Machine-learning estimates, not calculations

AlN (P63mc), Ta migration by the interstitial mechanism, wurtzite, charge +5 / surrogate DFT (r2SCAN) / migration barrier 2.19 eV
alpha-Al2O3 (R-3c), Mg on Al's site next to interstitial C / ML-predicted hybrid DFT (HSE06) / binding energy (positive if they attract) (Fermi level at mid-gap) 0.67 eV
cubic BAs (F-43m), interstitial arsenic next to a tantalum dopant on a boron site / ML-estimated hybrid DFT (HSE06) / binding energy (positive if they attract) (Ta_B(+1) + As_i(0) → Ta_B–As_i(+1)) 1.44 eV
zincblende GaAs, tin dopant on a gallium site next to arsenic on the gallium site / estimated hybrid DFT (HSE06) (remark: shallow levels aren't counted) / transition level above valence band (+2/+1) 0.49 eV
sphalerite ZnTe, manganese in an interstitial position next to iron in an interstitial position / ML-estimated hybrid DFT (HSE06) (remark: shallow levels aren't counted) / transition level above valence band (0/-1) 2.18 eV
bixbyite In<sub>2</sub>O<sub>3</sub>, sodium in an interstitial position next to an indium-site vacancy / ML-estimated hybrid DFT (HSE06) / binding energy (positive if they attract) (Fermi level at the conduction band's bottom) 2.45 eV
zincblende InP (F-43m), interstitial helium (He<sub>i</sub>) diffusion, charge state 0 / ML-estimated DFT (r2SCAN) / migration barrier 0.8 eV
3C-SiC (F-43m), silicon-site vacancy next to a cobalt dopant on a carbon site / surrogate hybrid DFT (HSE06) / binding energy (positive if they attract) (Co_C(0) + v_Si(-1) → Co_C–v_Si(-1)) 4.62 eV
HfO2 (Pca21), Ba on Hf's site next to a vacancy of Hf / ML-predicted hybrid DFT (HSE06) (remark: shallow levels aren't counted) / transition level above valence band (0/-2) 1.69 eV
2H-WS<sub>2</sub>, potassium in an interstitial position next to a tellurium dopant on a sulfur site / ML-estimated hybrid DFT (HSE06) / binding energy (positive if they attract) (Te_S(0) + K_i(+1) → Te_S–K_i(+1)) -0.01 eV
zincblende GaP (F-43m), vacancy-assisted diffusion of substitutional bromine on phosphorus sites, charge state +1 / surrogate hybrid DFT (HSE06) / migration barrier 2.87 eV
ordered Hf<sub>0.5</sub>Zr<sub>0.5</sub>O<sub>2</sub> (Pc), oxygen on the zirconium site next to a gallium dopant on a hafnium site, chemically ordered alloy / ML-estimated hybrid DFT (HSE06) / binding energy (positive if they attract) (Ga_Hf(-1) + O_Zr(+2) → Ga_Hf–O_Zr(+1)) 0.93 eV
MgO (Fm-3m), scandium dopant on a magnesium site next to an antimony dopant on a magnesium site / ML-estimated hybrid DFT (HSE06) / binding energy (positive if they attract) (Fermi level at the conduction band's bottom) 0.85 eV
zinc-blende SiGe (F-43m), O on Ge's site next to P on Si's site, an ordered alloy / estimated hybrid DFT (HSE06) / binding energy (positive if they attract) (O_Ge(0) + P_Si(+1) → O_Ge–P_Si(+1)) 1.05 eV
α-quartz SiO<sub>2</sub> (P3<sub>2</sub>21), interstitial hydrogen (H<sub>i</sub>) diffusion, charge state -1 / ML-DFT (r2SCAN) / migration barrier 0.75 eV
rutile TiO<sub>2</sub> (P4<sub>2</sub>/mnm), oxygen-site vacancy next to a silicon dopant on a titanium site / ML-predicted hybrid DFT (HSE06) / binding energy (positive if they attract) (Si_Ti(0) + v_O(+2) → Si_Ti–v_O(+2)) 0.26 eV